## Ca4Cu(SO4)2(OH)6 in P63, No. 173
ML-r²SCAN results
m_e*: 24 m₀

## Tl3CeY2S6 in C2/m, No. 12
ML-r2SCAN+rVV10 results
m_e*: 3 m₀

## FrBa3TaTeS5 in C2/c, No. 15
ML-r2SCAN+rVV10, without spin-orbit coupling results
m_e*: 1.1 m₀

## Li3Ba2NbN4 in Pnnm, No. 58
ML-r²SCAN results
m_e*: 1.0 m₀

## LaCuBO4 in P-31m, No. 162
ML-r2SCAN+U results
m_e*: 4 m₀

## Gd2FeH4S3 in R3m
ML-r2SCAN+rVV10 results
m_e*: 3 m₀

## C12Na14Ta2OS in P-1
ML-r2SCAN+rVV10 results
m_e*: 1.1 m₀

## C3H4N4 in P-1
ML-r2SCAN+rVV10 results
m_e*: 5 m₀